Estimated by a model fitted to DFT

According to ML-predicted HSE06, the Si_Ga-V_Ga pair in wurtzite GaN [P63mc] (remark: shallow levels aren't counted) has a +1/0 charge-state transition energy above the VBM of 0.96 eV.

According to ML-estimated HSE06, the Ca-on-Hf substitution and one Be atom in an interstitial position on neighbouring sites in monoclinic HfO2 (remark: shallow levels aren't counted) has a transition level above valence band (0/-2) of 4.9 eV.